Estimates, from a fitted model

B2Ge2O7 is known to have a room-temperature ML-estimated coefficient of thermal conductivity of 9.3 W/(m K).

Fe2GdO22Ta6V is known to have a room-temperature ML-estimated coefficient of thermal conductivity of 4.47 W/(m K).

IrSmOF is known to have a room-temperature ML-estimated coefficient of thermal conductivity of 2.77 W/(m K).

Ta4FeCo is known to have a room-temperature ML-estimated coefficient of thermal conductivity of 7.3 W/(m K).

SnNiMg is known to have a room-temperature ML-estimated coefficient of thermal conductivity of 46.7 W/(m K).

Fe3Y8Se15 is known to have a room-temperature ML-estimated coefficient of thermal conductivity of 3.24 W/(m K).

AlLiS2 is known to have a room-temperature ML-estimated coefficient of thermal conductivity of 16.3 W/(m K).

ZnSnP1.2As0.8 is known to have a room-temperature ML-estimated coefficient of thermal conductivity of 5.1 W/(m K).

RbCoO2 is known to have a room-temperature ML-estimated coefficient of thermal conductivity of 6.2 W/(m K).